Machine-learning estimates, not calculations

crystal; theory; remark; interfacial work of separation [J/m^2]
AgAlTe2(110) on a PbSe(110) substrate; ML-r²SCAN+rVV10; -; 0.8
ScN(100) on a LiO(0001) substrate; ML-r²SCAN+rVV10; -; 1.1
TaRu(101) on a MgTa2O6(100) substrate; ML-r²SCAN+rVV10; this method failed a lab check: work of separation; 2.7
Cmcm ZrTe5(021) on Pm-3m ScPt(110); ML-r²SCAN+rVV10; -; 1.6